Estimates from a network trained on simulations for known or invented materials (not simulated directly).

We ran ML-r²SCAN on Ba8PtAg2 in C2/m and found that its B/G ratio is 2.04.
When MnPdTe4 in P2/m is calculated with ML-r2SCAN+rVV10, the B/G ratio is 2.26.
When Ru3Th in Cmcm is calculated with ML-r²SCAN, the B/G ratio is 3.33.
When As2CaPb in Pnma is calculated with ML-r²SCAN, the B/G ratio is 1.82.
We ran ML-r²SCAN on Ba2GaInPd6 in R-3 and found that its B/G ratio is 3.78.
We ran ML-r²SCAN on Al2IrRh in Cmmm and found that its B/G ratio is 1.98.
We ran ML-r²SCAN on Au3LaNiPd in R-3m and found that its B/G ratio is 3.03.
We ran ML-r²SCAN on Ge2Ni5Pd5Sb2 in P4/mmm and found that its B/G ratio is 3.38.
When Sc3Au2In4 in C2/m is calculated with ML-r²SCAN, the B/G ratio is 2.19.
We ran ML-r²SCAN on BaCaP2Pt2 in P-3m1 and found that its B/G ratio is 2.35.
When Ag2W2O7 in C2/m is calculated with ML-r²SCAN, the B/G ratio is 3.97.
We ran ML-r²SCAN on Cu2GaZn in P4/mmm and found that its B/G ratio is 3.34.